Predictions of a model fitted to DFT for possibly hypothetical materials:

crystal, space group, system, theory, remark, result
In0.125Al0.6875Ga0.1875As/AlAs on InP(001), -, -, ML-HSE06 + spin-orbit coupling, this method failed a lab check, CBM of the second layer relative to the first layer -0.15 eV
SrLa5Mo8Th2O24, P-4m2, "neutral O vacancy, O-rich", ML-r²SCAN, -, E_f 5.42 eV
LiZn2O2F, Cmc21, F vacancy, ML-HSE, further charges may be stable, ε(0/-) − Ev 3.60 eV
AlTl2VF9, I4/mmm, -, ML-HSE, -, predicted E_gap 3.60 eV
K2BaTe2, P-3m1, -, ML-HSE, -, predicted E_gap 2.98 eV
Nb4CoMn5, P1, -, ML-r²SCAN, -, bulk modulus B0 126 GPa
RuZn3/InGaAs2(001) Schottky contact, -, -, ML-r2SCAN with HSE06 band edges, this method failed a lab check, electron Schottky barrier -0.11 eV
(102) Sc15Ti8Ga4IrPt2 surface, Pmmm, -, ML-r²SCAN, -, specific surface energy 1.57 J/m²